# Machine-learning estimates for known or invented materials

| Formula | Space group | Case | Theory | Remark | Result |
|---|---|---|---|---|---|
| HfTa5N6 | C2/m | (131) surface | ML-r2SCAN | - | E_vac − EF 3.26 eV |
| Ni0.07C0.85H0.08 glass (density 2.708 g/cm³) | - | - | ML-r2SCAN+rVV10 | a learned potential made the glass | elastic modulus (E) 438 GPa |
| ML ZrNCl contacted by Rh(100) | - | - | ML-r2SCAN+rVV10 | - | energy per unit area to separate the interface into unrelaxed slabs 0.54 J/m² |
| ZnTeSb2 | I-42d | Sb vacancy | ML-HSE06 | further charges may be stable | donor level (0/+) above Ev 0.06 eV |
| Pt(V) alloy at 750 K | - | - | ML-r2SCAN | - | free energy of grain boundary segregation 0.01 eV |
| Zr0.94Si0.06Ox glass | - | - | ML-r2SCAN+rVV10 | a learned potential made the glass | material density 5.34 g/cm3 |
| La0.43Mg0.36Si0.21O1.43 glass | - | - | ML-HSE06 | a learned potential made the glass | predicted band gap including tail states 5.17 eV |
| RhMg2NaH8 | P-3m1, no. 164 | - | ML-r2SCAN | - | lattice contribution to the thermal conductivity at room temperature (directional average, single isotope per element, r2SCAN + BTE) 5.6 W/(m·K) |
| vanadium oxyphosphate (VO(PO4)) | Imm2, no. 44 | - | ML-r2SCAN | - | heat of formation -2.40 eV per atom |
| scandium arsenate (ScAsO4) | I41/amd, no. 141 | Se substitutional on As (Se_As), at the defect's most favorable μ limit | ML-r2SCAN with HSE06 band edges | further charges may be stable | formation energy (EF = Eg/2) 0.75 eV |
| Be4TcNb | F-43m, no. 216 | - | ML-r2SCAN | - | compression modulus 193 GPa |
| Cd2TeSe | P-4m2, no. 115 | Br substitutional on Te (Br_Te) | ML-HSE06 | further charges may be stable | donor level (0/+) above Ev 1.34 eV |
| monolayer SnS2 on Cu(100) | - | - | ML-r2SCAN+rVV10 | - | energy per unit area to separate the interface into unrelaxed slabs 3.89 J/m² |
| In3TlCs2F12(0001) slab | R-3m, no. 166 | - | ML-r2SCAN | - | ionization potential 5.96 eV |
| Al3Sc(111) on HfSiO4(100) (zircon structure) | - | - | ML-r2SCAN+rVV10 | this method failed a lab check | interfacial work of separation 0.93 J/m² |
| AlGa3P4 | P-43m, no. 215 | Ir substitutional on Ga (Ir_Ga), at the defect's most favorable μ limit | ML-r2SCAN with HSE06 band edges | further charges may be stable | formation energy (EF = Eg/2) 2.67 eV |
| Sn5Zn5Sb3As2P5 | Amm2, no. 38 | - | ML-GW (G0W0@r2SCAN) | - | predicted band-gap energy 0.55 eV |
| GeAl | Cmcm, no. 63 | single Al ↔ Ge site swap, charge: 0 | ML-r2SCAN | - | swap energy ΔE_swap for two nearby atoms 0.99 eV |
| glassy Fe0.69Si0.11B0.2 | - | - | ML-r2SCAN | a learned potential made the glass; the modulus is about 15% above a fully relaxed glass's | elastic modulus (E) 182 GPa |
| Ca5Al2 | Ibam | (101) surface | ML-r2SCAN | - | E_vac − EF 2.98 eV |
| Nb2Ba2O7 | P41212 | Ba and Nb on each other's sites, charge: 0 | ML-r2SCAN | - | swap energy ΔE_swap for two nearby atoms 3.96 eV |
| In2CuAgS4 | I-4, no. 82 | single Ag ↔ Cu site swap, charge: 0 | ML-r2SCAN | - | swap energy ΔE_swap for two nearby atoms 0.07 eV |
| BeAu deposited on GaP(110) | - | - | ML-r2SCAN | - | interface energy per unit area 0.88 J/m² |
| Pt6Ir5Mo3Yb | I-4m2, no. 119 | - | ML-r2SCAN | - | plasma frequency 3.24 eV |